Crystal; Symmetry; Functional; Remark; Volume dependence of the magnetic moment, ∂ln m/∂ln V
Ba4Os6Pd18Cl; I23; ML-r2SCAN; -; 2.9
ZnMnSn2O6; C2/c; ML-r2SCAN+U; -; 0.0
Ru3Sn; Cmmm; ML-r2SCAN; -; 5.3
Eu2O2S; P-3m1; ML-r2SCAN; -; 0.1
MnSc7I12; R-3; ML-r2SCAN+rVV10; -; 0.6
SrCo2Sb2; I4/mmm; ML-r2SCAN; -; 0.9
Sn4Mo4Se3S9; Pbam; ML-r2SCAN+rVV10; -; 1.1
Hf5Zr10Mn8Pb6C4; I4mm; ML-r2SCAN; -; 1.0
Ru3Ni; P4/mmm; ML-r2SCAN; -; 7.9
Mg2CoTi3(PO4)6; P1; ML-r2SCAN+U; -; 0.0
SbTi2VO6; P1; ML-r2SCAN+U; -; 0.2
Ti5Tc4Co2; Cmcm; ML-r2SCAN; -; 3.8
Mn4TlO8; C2/m; ML-r2SCAN+U; -; 0.2
MgMn3Cu4Ag3F22; I4/mmm; ML-r2SCAN+U; -; 0.1
TiMnCo6Rh11N; P-6m2; ML-r2SCAN; -; 0.7
MnVGa; P-62m; ML-r2SCAN; -; 1.3
ScCu2Al5; I4/mmm; ML-r2SCAN; -; 1.3
Fe2HfO5; P-1; ML-r2SCAN+U; -; 0.1
V5Se8; P-1; ML-r2SCAN; -; 0.5
Ni5Ta3; Pmm2; ML-r2SCAN; -; 4.7
HoRuAsO; P4/nmm; ML-r2SCAN; 4f moments left out; 3.1
Zn2TaMoO6; P2_1/m; ML-r2SCAN+U; -; 0.1
Zr2FeAl3; P63/mmc; ML-r2SCAN; -; 1.0
Eu2Gd4Be2FeO11; C2; ML-r2SCAN; -; 0.0